ML-r2SCAN predicts that ordered Mg0.5Cd0.5S [P3m1] has a maximum effective transverse piezoelectric coefficient e_31,f of 0.47 C/m².

ML-r²SCAN shifted to the HSE06 gap gives AuNaO7Te2 [P2_1/c] a direct-transition absorption onset at α = 1 × 10⁴ cm⁻¹ of 3.05 eV.

ML-r2SCAN gives IrO6VZn [C2/c] (at 300 K) a constant-volume volumetric heat capacity ρc_v of 2.96 MJ/(m³ K).

ML-r2SCAN predicts that Ag5Nb6Sb [Cmmm] has a minimum Drude plasma frequency over polarization directions of 3.15 eV.